Estimated by a model fitted to DFT

{"compound": "quartz-type GeO2", "system": "single Nb atom replacing Ge directly beside the Hf_Ge substitutional defect", "method": "ML-predicted HSE06", "binding energy with pair and constituents neutral [eV]": 0.27}